crystal  space group  functional  unscreened plasma frequency [eV]
Ti2NiMg6  Fmmm  ML-r²SCAN  3.27